Estimated by a model fitted to DFT

According to ML-estimated r²SCAN, the nitrogen–vacancy pair moving on the tungsten sublattice in bcc tungsten has a migration barrier of 1.9 eV. At the ML-estimated r²SCAN level, Li migration by the interstitial mechanism in ZnS (F-43m) (zinc-blende, charge +1) shows a migration barrier of 0.58 eV. According to ML-r²SCAN, Cl migration by the interstitial mechanism in Si (Fd-3m) (diamond-cubic, charge -1) has a migration barrier of 1.2 eV. At the ML-predicted r²SCAN level, Cr migration by the interstitial mechanism in Si3N4 (P63/m) (β-phase, charge +3) shows a migration barrier of 0.53 eV. At the ML-predicted r²SCAN level, the hafnium–vacancy pair moving on the carbon sublattice in 4H-silicon carbide (q=-1) shows a migration barrier of 4.42 eV. At the ML-estimated r²SCAN level, Cr migration by the interstitial mechanism in Al2O3 (R-3c) (corundum, charge +2) shows a migration barrier of 3.79 eV. At the ML-predicted r²SCAN level, Y migration by the vacancy mechanism in TiO2 (I41/amd) (anatase, on Ti's site, paired with a vacancy of Ti, charge -5) shows a migration barrier of 2.28 eV. According to ML-predicted r²SCAN, the nitrogen–vacancy pair moving on the fluorine sublattice in fluorite-type calcium fluoride (q=-1) has a migration barrier of 1.55 eV.